Estimated by a model fitted to DFT

[ML-estimated HSE06] zinc-blende ZnSe (space group F-43m), Te substituting for Se with the O interstitial as its nearest neighbour: neutral-state association energy = 0.16 eV
[estimated HSE06] monoclinic HfO2 (space group P21/c), nearest-neighbor pair of a Mn interstitial and an extra, interstitial Co atom: equilibrium binding energy at the host's own trapped hole's level = -3.11 eV
[surrogate HSE06] hafnon, HfSiO4, Ag on Si's site next to Al on Hf's site: binding energy of the complex formed via Ag_Si(-2) + Al_Hf(-1) → Ag_Si–Al_Hf(-3) = 0.18 eV
[surrogate HSE06] 4H-SiC, vacancy on the Si sublattice immediately neighbouring an extra Cu atom between lattice sites: neutral-state association energy = 4.42 eV
[surrogate HSE06] 2H-WS2, complex of Sc occupying one W site and La on the W sublattice at nearest-neighbour separation: binding energy associated with La_W(-1) + Sc_W(-2) → La_W–Sc_W(-3) = -0.65 eV
[ML-predicted HSE06] CaF2 (space group Fm-3m), nearest-neighbour pair of interstitial O and the Ca vacancy: fixed-charge binding energy (q = -1) = 1.84 eV
[ML-estimated HSE06] zinc-blende GaAs (space group F-43m), Re_Ga substitutional defect next to interstitial C: energy released by the reaction Re_Ga(0) + C_i(-1) → Re_Ga–C_i(-1) = 0.98 eV
[ML-predicted HSE06] silicon, interstitial K in the first coordination shell of an interstitial Cr atom: stabilization energy of the pair in Cr_i(0) + K_i(+1) → Cr_i–K_i(+1) = 0.31 eV
[ML-predicted HSE06] anatase TiO2 (space group I41/amd), Na on Ti's site next to Nb on Ti's site: charge-conserving binding energy for Na_Ti(+1) + Nb_Ti(+1) → Na_Ti–Nb_Ti(+2) = 0.02 eV
[surrogate HSE06] β-Ga2O3, Ti_Ga-W_Ga complex: complex binding energy for total charge +1 = 0.01 eV
[ML-predicted HSE06] periclase (MgO), aluminum on the magnesium site paired with titanium replacing a magnesium atom: binding energy (positive if they attract) (Al_Mg(+1) + Ti_Mg(+2) → Al_Mg–Ti_Mg(+3)) = -0.72 eV
[ML-predicted HSE] wurtzite aluminum nitride, missing Al atom neighboring interstitial vanadium: binding energy (positive if they attract) (v_Al(-3) + vanadium_i(+1) → v_Al–vanadium_i(-2)) = 3.85 eV
[surrogate HSE06] rhombohedral LaAlO3, Li_i defect directly beside La on the O sublattice: binding energy with the Fermi level at the valence band's top = -0.38 eV
[ML-HSE06] germanium, complex of Co at an interstitial site and one S atom in place of a host Ge atom at nearest-neighbour separation: binding energy (positive if they attract) (between neutral defects) = 0.74 eV
[estimated HSE06] HfZrO4 (space group Pc), C in place of one Hf atom paired with a Na interstitial, an ordered alloy: binding energy, neutral complex from neutral partners = 2.21 eV
[ML-predicted HSE06] α-Al2O3, Sn_Al substitutional defect as a nearest neighbour of an extra H atom between lattice sites: binding energy with the Fermi level at the conduction band's bottom = 0.3 eV
[estimated HSE06] c-In2O3, interstitial O atom in the first coordination shell of substitutional P on the O site: reaction energy gain for P_O(+5) + O_i(0) → P_O–O_i(+5) = 2.02 eV
[ML-estimated HSE06] Si2N2O (space group Cmc21), B_Si-Li_i complex: binding energy (positive if they attract) (Fermi level at the conduction band's bottom) = -0.31 eV
[ML-estimated HSE06] InGaZnO4 (space group P2/m), one Ag atom in place of a host In atom next to a single La atom replacing Ga, an ordered alloy: binding energy with the Fermi level at mid-gap = 0.19 eV
[ML-predicted HSE06] tetragonal SnO, Ti atom occupying a Sn site paired with a Zr_Sn substitution: binding energy (attraction positive) for Ti_Sn(0) + Zr_Sn(0) → Ti_Sn–Zr_Sn(0) = 0 eV
[estimated HSE06] BN (space group F-43m), complex of Al substituting for B and a W_B substitution: binding energy in the neutral charge state = 0.32 eV
[ML-predicted HSE06] zinc-blende GaSb (space group F-43m), F_i-H_i pair: complex binding energy, F_i(-1) + H_i(+1) → F_i–H_i(0) = 0.68 eV
[estimated HSE06] α-quartz SiO2, one Sc atom in place of a host Si atom with the Ge-on-Si substitution as its nearest neighbour: binding energy of the complex formed via Ge_Si(0) + Sc_Si(-1) → Ge_Si–Sc_Si(-1) = -0.02 eV
[ML-HSE06] bulk 2H-MoS2, Sr at a site normally held by Mo immediately neighbouring the Zr_Mo substitutional defect: binding energy with pair and constituents neutral = 1.08 eV